Values estimated by a neural network for real and hypothetical materials (not first-principles results)

compound & space group & method & remark & top zone-centre optical mode [cm⁻¹] \\
\hline
BiIrSe$_3$ & R$\bar{3}$ & ML-r²SCAN+rVV10 & without LO-TO splitting & 225 \\
(NOF$_2$)(BF$_4$) & C2 & ML-r²SCAN+rVV10 & without LO-TO splitting & 2150 \\
MgZnCd2P8 & C2221 & ML-r2SCAN & without LO-TO splitting & 471 \\
NdMgZr$_3$Ru$_2$O$_6$ & P2/m & ML-r2SCAN & without LO-TO splitting & 639 \\